# Output of a DFT surrogate

Calculations on the Ge(110)–Sc interface with ML-r2SCAN with HSE06 band edges (remark: this method failed a lab check) yield a φBn of 0.49 eV.